Estimates, from a fitted model

For each compound: ML-estimated formation enthalpy [eV/atom]; ML-estimated melting temperature T_m [kelvin]; ML-estimated Debye θ [K]
monoclinic Ag7 Fe6 (C2/m) = 0.22 1300 270
Gd2 S7 Ti2 = -1.85 1500 320
TeRh2 = -0.24 1600 260
N2 Ni1 Sr2 = -0.70 1600 330
Co3 Fe2 O12 Sn3 = -1.68 1700 500
C2 Li7 = -0.05 930 520
DyAl3 = -0.45 1600 400
tetragonal Pt1 Se1 (P4<sub>2</sub>/mmc) = -0.32 1500 190
Ti<sub>0.83</sub>Si<sub>0.17</sub>N = -1.63 2600 820
Rh0.51Ir0.49Te1.63 (P-3m1) = -0.31 1400 200
K5In3 = -0.16 710 140
As3 Y5 = -1.38 2300 300
ZrO<sub>0.0224</sub>N<sub>0.5376</sub> = -1.51 2500 410
Nd5Br8 = -1.91 1200 170
Ag2 Sb1 = 0.01 860 190
Al4 O12 S1 Y2 = -3.26 1800 620